# Output of a DFT surrogate for known or invented materials

We ran ML-r2SCAN+rVV10 shifted to the HSE06 gap on Hg2YInS5 (Cmc21) and found that its ideal solar cell efficiency for a 0.5 μm thick absorber with direct absorption only is 22 %.

We ran ML-r2SCAN+U shifted to the HSE06 gap on Rb9TaV7Sn3F33 (P21/c) and found that its ideal solar cell efficiency for a 0.5 μm thick absorber with direct absorption only is 8 %.